Surrogate-model predictions

* hcp Lu(0001) with a cubic Pd13Te3(100) overlayer: ML-predicted r²SCAN+rVV10 work of separation 4.3 J m-2
* cubic LuPd(100) with a Chevrel-phase Mo3Te4(01-12) overlayer: ML-predicted r²SCAN+rVV10 work of separation 1.9 J m-2
* trigonal MgI2(0001) with a cubic ScAl3(111) overlayer: ML-predicted r²SCAN+rVV10 (remark: this method failed a lab check: work of separation) work of separation 0.3 J m-2
* tetragonal CaMoO4(001) with a tetragonal TiGa3(001) overlayer: ML-predicted r²SCAN+rVV10 (remark: this method failed a lab check: work of separation) work of separation 1.8 J m-2
* Pm-3m NiAl(110) on P63/mmc Tb(10-11): ML-predicted r²SCAN+rVV10 work of separation 2.6 J m-2
* tetragonal SrHBr(001) with a cubic V3Si(100) overlayer: ML-predicted r²SCAN+rVV10 (remark: this method failed a lab check: work of separation) work of separation 0.5 J m-2
* tetragonal CdAs2(110) with a monoclinic CoGe(100) overlayer: ML-predicted r²SCAN+rVV10 (remark: this method failed a lab check: work of separation) work of separation 1.5 J m-2
* cubic LaTe(100) with an antiperovskite Ti3InN(110) overlayer: ML-predicted r²SCAN+rVV10 work of separation 1.7 J m-2
* Heusler Co2MnSn(111) with a cubic Ni3Ge(110) overlayer: ML-predicted r²SCAN+rVV10 work of separation 4.6 J m-2
* δ-NbN(100) with a tetragonal CoPt(001) overlayer: ML-predicted r²SCAN+rVV10 work of separation 2.9 J m-2
* cubic TiNiSn(100) with a bcc Nb(110) overlayer: ML-predicted r²SCAN+rVV10 (remark: this method failed a lab check: work of separation) work of separation 3.4 J m-2
* hexagonal Ti(0001) with a hexagonal Hf(10-10) overlayer: ML-predicted r²SCAN+rVV10 work of separation 4 J m-2